A fitted model's guesses (not first-principles results).

When orthorhombic Sn<sub>4</sub>Ga<sub>4</sub>In<sub>3</sub>Mn<sub>3</sub> (Immm) is calculated with ML-r2SCAN, the minimum principal-axis bare plasma energy ħω_p,min is 3.58 eV.
We ran ML-r2SCAN on Mn6Co5Si (Cmmm) and found that its energy of cohesion is 4.17 eV/atom.